Estimated by a model fitted to DFT

With ML-predicted HSE06, we obtain for an extra C atom between lattice sites directly beside Ge at a site normally held by B in cubic BN (remark: shallow levels aren't counted) a ε(+2/+1) referenced to the valence band edge of 1.28 eV.
Calculations on the Sn-on-La substitution in the first coordination shell of a single N atom replacing O in hexagonal La2O3 (P-3m1) with ML-estimated HSE06 (remark: shallow levels aren't counted) yield a (+4/+3) level measured from the valence band maximum of 1.7 eV.